{"formula": "ScGaS2", "sg": "P63/mmc", "xc": "ML-DFT-r2SCAN", "remark": "without LO-TO splitting", "highest Γ-point phonon frequency [cm⁻¹]": 350}
{"formula": "VTi15S32", "sg": "C2/m", "xc": "ML-r²SCAN+rVV10", "remark": "without LO-TO splitting", "highest Γ-point phonon frequency [cm⁻¹]": 408}
{"formula": "CuInSc2S5", "sg": "R32", "xc": "ML-r²SCAN+rVV10", "remark": "without LO-TO splitting", "highest Γ-point phonon frequency [cm⁻¹]": 369}
{"formula": "Ir4Ta2MnSb4", "sg": "I-42m", "xc": "ML-DFT-r2SCAN", "remark": "without LO-TO splitting", "highest Γ-point phonon frequency [cm⁻¹]": 237}
{"formula": "ScIr", "sg": "Cmcm", "xc": "ML-DFT-r2SCAN", "remark": "without LO-TO splitting", "highest Γ-point phonon frequency [cm⁻¹]": 269}
{"formula": "Sn4Ag3SbP3", "sg": "C2/m", "xc": "ML-DFT-r2SCAN", "remark": "without LO-TO splitting", "highest Γ-point phonon frequency [cm⁻¹]": 306}
{"formula": "K3ReO2Pb4N4", "sg": "P1", "xc": "ML-DFT-r2SCAN", "remark": "without LO-TO splitting", "highest Γ-point phonon frequency [cm⁻¹]": 1191}
{"formula": "AlAsO4", "sg": "Imma", "xc": "ML-r²SCAN+U", "remark": "without LO-TO splitting", "highest Γ-point phonon frequency [cm⁻¹]": 945}